| crystal | symmetry | case | theory | remark | result |
|---|---|---|---|---|---|
| C2221 Y3TaO7(110) on P6322 BaAl2O4(0001) | - | - | ML-r²SCAN+rVV10 with HSE06 band edges | - | valence band discontinuity ΔE_v (positive if higher in Y3TaO7) 0.67 eV |
| Si1−xGex (x = 0.71875)/AlAs1−xSbx (x = 0.1875) heterojunction on AlAs0.75Sb0.25(001) | - | - | ML-HSE06+SOC | this method failed a lab check | conduction band discontinuity ΔE_c (positive if higher in AlAs0.8125Sb0.1875) 0.27 eV |
| Hf4MoC5 | R-3m | (01-12) surface | ML-RPBE | - | energy of oxygen adsorption with the revised Perdew–Burke–Ernzerhof (RPBE) functional -0.71 eV |
| CaSc2AlCo3Si6(0001) slab | P-6m2, #187 | - | ML-r²SCAN | - | specific surface energy 1.48 J/m2 |
| YMo2N3 | Immm, #71 | - | ML-r²SCAN | - | plasma frequency ω_p 3.85 eV |
| In0.0625Ga0.9375Sb/InAs0.3125P0.4375Sb0.25 on GaAs(001) | - | - | ML-HSE06+SOC | this method failed a lab check | valence band discontinuity ΔE_v (positive if higher in In0.0625Ga0.9375Sb) 0.64 eV |
| orthorhombic SrCaSi(001)/orthorhombic LaOS(111) | - | - | ML-r²SCAN+rVV10 with HSE06 band edges | - | valence band discontinuity ΔE_v (positive if higher in SrCaSi) 1.33 eV |
| β-AlxIn1−xGaO3 (x = 0.75)/β-Al0.75In0.5Ga0.75O3 heterojunction on β-Al0.5Ga1.5O3(010) | - | - | an ML model of a dielectric-dependent hybrid+SOC | this method failed a lab check | conduction band discontinuity ΔE_c (positive if higher in β-Al0.75In0.5Ga0.75O3) -0.61 eV |
| a-Ga14Ge10S13Se63 | - | - | ML-r²SCAN+D3 | a learned potential made the glass | formation energy E_f -0.23 eV atom⁻¹ |
| NaLiY2Te4 | R-3m, #166 | - | ML-r²SCAN+rVV10 | - | predicted bandgap 1.41 eV |
| monolayer Bi2Te3 on Ti(0001) | - | - | ML-r²SCAN+rVV10 with HSE06 band edges | this method failed a lab check | electron injection barrier -0.61 eV |
| Li2InHfV3O12 | P63/mcm | - | ML-r²SCAN+U | - | compression modulus 91 GPa |
| TeMoS4 | Cmm2 | C on S's site | ML-HSE | further charges may be stable | ε(0/−) − E_v 0.65 eV |
| Rb2Ba22Si8O39 | P2/m, #10 | - | ML-r²SCAN | - | r2SCAN-calculated ε_inf 3.30 |
| Ba5Co2Ge3O14 | R3, #146 | - | ML-HSE | - | enthalpy of formation -2.22 eV atom⁻¹ |
| Be4Al6O12S | P63mc | - | ML-r²SCAN | - | isotropic average of the lattice thermal conductivity tensor at 300 K without isotopic disorder (phonon Boltzmann equation, r2SCAN meta-GGA) 24.5 W/(m·K) |